These calculated values have been blurred a little, so none is exact

With approximate r²SCAN, we obtain for Zr migration by the interstitial mechanism in GaN [P63mc] (wurtzite, charge +4) (remark: In r2SCAN a form with the displaced host atom further from the guest, or the host further rearranged, lies up to 0.2 eV below the lowest compact form) a migration energy in the (0 0 1) plane of 1.31 eV.

With approximate HSE06, we obtain for Cl migration by the interstitial mechanism in BeO [P63mc] (wurtzite, charge -1) a 3D migration energy barrier E$_{m}$ of 1.92 eV.

With approximate r²SCAN, we obtain for migration of the Na interstitial in rutile GeO$_{2}$ (q=+1) a migration barrier along [0 0 1] of 0.03 eV.

With approximate HSE06, we obtain for O migration by the interstitial mechanism in AlN [P63mc] (wurtzite, charge 0) a 3D migration energy barrier E$_{m}$ of 2.47 eV.

With approximate r²SCAN, we obtain for Ni migration by the vacancy mechanism in Rh [Fm-3m] (fcc, on Rh's site, paired with a vacancy of Rh) a 3D migration energy barrier E$_{m}$ of 1.48 eV.

Calculations on V$_{O}$-mediated S$_{O}$ diffusion in bixbyite Y$_{2}$O$_{3}$ (q=+2) with approximate HSE06 yield a 3D migration energy barrier E$_{m}$ of 2.72 eV.

Calculations on V$_{B}$-mediated La$_{B}$ diffusion in zinc-blende BAs (q=-3) with approximate r²SCAN yield a 3D migration energy barrier E$_{m}$ of 3.04 eV.

With approximate HSE06, we obtain for F migration by the interstitial mechanism in WSe2 [P63/mmc] (bulk 2H, charge -1) (remark: r2SCAN's barrier changed by -0.10 eV from the smaller supercell to the larger, so it may not be converged in the cell's size) a migration energy in the (0 0 1) plane of 0.99 eV.

Calculations on V$_{Si}$-mediated Ge$_{Si}$ diffusion in Si (q=0) with approximate r²SCAN yield a 3D migration energy barrier E$_{m}$ of 0.68 eV.

Calculations on V$_{Zn}$-mediated Ga$_{Zn}$ diffusion in ZnO (q=-1) with approximate HSE06 yield a migration energy in the (0 0 1) plane of 1.19 eV.

Calculations on Co migration by the interstitial mechanism in HfSiO4 [I41/amd] (zircon-type, charge 0, unpaired electrons: 1) with approximate r²SCAN yield a migration barrier along [0 0 1] of 0.32 eV.

Calculations on V$_{P}$-mediated S$_{P}$ diffusion in GaP (q=+2) with approximate HSE06 (remark: The guest and the vacancy have formal charges of one sign, so they may repel, and be kept together only by the definition) yield a 3D migration energy barrier E$_{m}$ of 2.78 eV.

With approximate r²SCAN, we obtain for V$_{Zr}$-mediated Sc$_{Zr}$ diffusion in monoclinic ZrO$_{2}$ (q=-5) (remark: The guest and the vacancy have formal charges of one sign, so they may repel, and be kept together only by the definition) a migration barrier along [0 0 1] of 2.53 eV.

Calculations on F migration by the interstitial mechanism in InGaZnO4 [P2/m] (ordered crystalline, charge -1) with approximate HSE06 yield a migration barrier along [0 1 0] of 0.63 eV.

Calculations on migration of the Fe interstitial in zinc-blende BN (q=+2) with approximate HSE06 (remark: At the highest saddle the closed shell isn't the lowest electronic state) yield a 3D migration energy barrier E$_{m}$ of 3.62 eV.

With approximate HSE06, we obtain for migration of the P interstitial in ZnTe (q=+1) a 3D migration energy barrier E$_{m}$ of 0.72 eV.

Calculations on V$_{Ru}$-mediated Mo$_{Ru}$ diffusion in Ru with approximate r²SCAN yield a 3D migration energy barrier E$_{m}$ of 2.25 eV.

With approximate r²SCAN, we obtain for V$_{Ti}$-mediated Ge$_{Ti}$ diffusion in C54 TiSi$_{2}$ a migration barrier along [1 0 $\bar{1}$] of 2.95 eV.